Output of a DFT surrogate for real and hypothetical materials.

With ML-DFT-r2SCAN, we obtain for Ba2Y6Mg4In2Ru5Pt3 (Pmm2) a minimum unscreened ħω_p over polarizations of 1.65 eV.
Calculations on Ho12Mn2AlGaPd2 (P-6m2, no. 187) with ML-DFT-r2SCAN yield a minimum unscreened ħω_p over polarizations of 1.28 eV.
Calculations on Hf9Mn2Ga9Fe (Cmc2_1, no. 36) with ML-DFT-r2SCAN yield a minimum unscreened ħω_p over polarizations of 1.33 eV.
Calculations on Ag7Te2Se2 (C2/m) with ML-DFT-r2SCAN yield a minimum unscreened ħω_p over polarizations of 1.55 eV.